Rough figures, taken from calculations and perturbed at random

The Y_Hf-Li_i pair in monoclinic HfO2 was studied in approximate HSE06 (remark: some electrons of Y_Hf–Li_i(-2) may be the host's own), where its 0/-2 ionization level above the VBM equals 5.71 eV. Within approximate HSE06, the nearest-neighbour configuration of As on the N sublattice and As at a site normally held by N in wurtzite GaN is found to have a location of ε(+2/+1) above the valence band edge of 1.16 eV. Ga on Al's site next to Ti on Al's site in α-Al2O3 was studied in approximate HSE06, where its 0/-1 thermodynamic level (from VBM) equals 6.28 eV. The F_O-Si_Hf complex in Hf0.5Zr0.5O2 in hafnia's polar orthorhombic form, with Hf and Zr in alternate (001) planes was studied in approximate HSE06, where its ε(+1/-1) referenced to the valence band edge equals 4.71 eV. Y on Zr's site next to Y on Zr's site in monoclinic ZrO2 was studied in approximate HSE06, where its binding energy for E_F pinned at mid-gap equals -0.29 eV. Within approximate HSE06, a nearest-neighbor pair of a Ni interstitial and a S atom occupying a Si site in diamond cubic Si (Fd-3m) (remark: S_Si–Ni_i(-1) has rearranged away from the named sites; S_Si–Ni_i(-2) has rearranged away from the named sites; at or just beyond a band edge in HSE06) is found to have a transition level below conduction band (-1/-2) of 0.12 eV. Within approximate HSE06, As substituting for Si paired with Hf in place of one Si atom in α-quartz SiO2 is found to have a binding energy (positive if they attract) (between neutral defects) of 0.21 eV. The +1 state of interstitial F atoms in SiC (P63mc) (4H) was studied in approximate HSE06, where its migration barrier (within the (0 0 1) plane) equals 1.97 eV. The Be_Ga-Zn_Ga complex in β-Ga2O3 (C2/m) was studied in approximate HSE06, where its ε(-1/-2) above the valence band maximum equals 2.07 eV.